Calculated results with some random noise added

MoS2 [P63/mmc], O migration by the interstitial mechanism, bulk 2H, charge 0 / approximate r²SCAN / migration barrier in the (0 0 1) plane 1.15 eV
alpha-Al2O3, nearest-neighbor Ga(Al)–Ga(Al) pair / approximate HSE / binding energy E_b (> 0 is attractive) for Ga(Al)^0 + Ga(Al)^0 → (Ga(Al)–Ga(Al))^0 -0.11 eV
wurtzite GaN [P6_3mc], nearest-neighbor Ga(i)–Sc(Ga) pair / approximate HSE (remark: the host may rearrange around Sc_Ga–Ga_i(0)) / binding energy E_b (> 0 is attractive) for neutral defects 0.29 eV
c-Si, nearest-neighbor Cr(i)–B(Si) pair / approximate HSE / binding energy E_b (> 0 is attractive) for Fermi energy at the valence band edge 0.65 eV
4H-SiC [P6_3mc], nearest-neighbor Ga(Si)–C(Si) pair / approximate HSE / binding energy E_b (> 0 is attractive) for Fermi energy at the valence band edge 0.48 eV
HfO2 [Pca21], Sc on Hf's site next to Si on Hf's site / approximate HSE / binding energy E_b (> 0 is attractive) for neutral defects 0.66 eV
β-Ga2O3 [C2/m], La diffusing interstitially, q = +3 / approximate r²SCAN (remark: r2SCAN's barrier changed by +0.32 eV from the smaller supercell to the larger, so it may not be converged in the cell's size; In r2SCAN a form with the displaced host atom further from the guest, or the host further rearranged, lies up to 0.8 eV below the lowest compact form; The r2SCAN search in 90 sites also met a path whose top is at only about 1.1 eV) / E_m along [0 1 0] 1.88 eV
monoclinic ZrO2 [P2_1/c], nearest-neighbor O(i)–Ti(Zr) pair / approximate HSE / charge-state transition level (2+/1+) referenced to the VBM 0.56 eV
wurtzite AlN [P63mc], B on Al's site next to Be on Al's site / approximate HSE / binding energy E_b (> 0 is attractive) for B(Al)^0 + Be(Al)^1- → (B(Al)–Be(Al))^1- 0.11 eV
alpha-quartz SiO2 [P3_221], nearest-neighbor Li(i)–Zr(Si) pair / approximate HSE / binding energy E_b (> 0 is attractive) for Zr(Si)^0 + Li(i)^1+ → (Zr(Si)–Li(i))^1+ -0.01 eV
rhombohedral YOF [R-3m], S diffusing interstitially, q = -2 / approximate HSE (remark: In r2SCAN a form with the displaced host atom further from the guest, or the host further rearranged, lies up to 0.2 eV below the lowest compact form) / migration barrier in the (0 0 1) plane 0.48 eV
wurtzite ZnO [P63mc], Cl on O's site next to S on O's site / approximate HSE / binding energy E_b (> 0 is attractive) for Cl(O)^1+ + S(O)^0 → (Cl(O)–S(O))^1+ 0.14 eV
wurtzite BeO [P6_3mc], Be-vacancy-assisted migration of Be-site Cu, q = -2, unpaired electrons: 1 / approximate HSE / migration barrier in the (0 0 1) plane 1.98 eV
zinc-blende ZnSe [F-43m], vacancy of Se next to a vacancy of Zn / approximate HSE (remark: the host may rearrange around v_Se–v_Zn(+2)) / binding energy E_b (> 0 is attractive) for V(Se)^2+ + V(Zn)^0 → (V(Se)–V(Zn))^2+ 1.18 eV
rutile TiO2 [P4_2/mnm], nearest-neighbor Mg(Ti)–Mg(Ti) pair / approximate HSE (remark: sensitive to the host's soft mode; Mg_Ti–Mg_Ti(-4) may not be converged) / binding energy E_b (> 0 is attractive) for Mg(Ti)^2- + Mg(Ti)^2- → (Mg(Ti)–Mg(Ti))^4- 0.09 eV
MgO [Fm-3m], Al on Mg's site next to B on Mg's site / approximate HSE (remark: Al_Mg–B_Mg can rearrange into a lower defect) / binding energy E_b (> 0 is attractive) for neutral defects 1 eV
cubic Y2O3 [Ia-3], F on O's site next to a vacancy of O / approximate HSE (remark: at or just beyond a band edge in HSE06) / charge-state transition level (2-/3-) referenced to the VBM 6.08 eV
hexagonal BN [P6_3/mmc], Ga diffusing interstitially, q = +1 / approximate r²SCAN / migration barrier in the (0 0 1) plane 0.04 eV
zinc-blende GaP [F-43m], K diffusing interstitially, q = +1 / approximate HSE / 3D migration barrier 1.31 eV
HfZrO4 [Pc], Ga on Hf's site next to Si on Hf's site, an ordered alloy / approximate HSE (remark: some electrons of Ga_Hf–Si_Hf(-3) may be the host's own) / charge-state transition level (1-/3-) referenced to the VBM 5.43 eV
C [Fd-3m], nearest-neighbor N(C)–Ge(C) pair / approximate HSE / binding energy E_b (> 0 is attractive) for Ge(C)^0 + N(C)^0 → (Ge(C)–N(C))^0 1.02 eV
ZnTe [F-43m], N on Te's site next to a vacancy of Zn / approximate HSE (remark: N_Te–v_Zn can rearrange into a lower defect) / binding energy E_b (> 0 is attractive) for Fermi energy at the conduction band edge -1.16 eV
diamond-cubic Ge [Fd-3m], nearest-neighbor S(Ge)–S(Ge) pair / approximate HSE / binding energy E_b (> 0 is attractive) for neutral defects 1.69 eV
rutile SnO2 [P4_2/mnm], Sn-vacancy-assisted migration of Sn-site Nb, q = -3 / approximate r²SCAN / E_m along [0 0 1] 4.16 eV